At the ML-r2SCAN meta-GGA level, BaLaAlGeO6(01-15) in R3, #146 shows an E_surf of 1.12 J/m².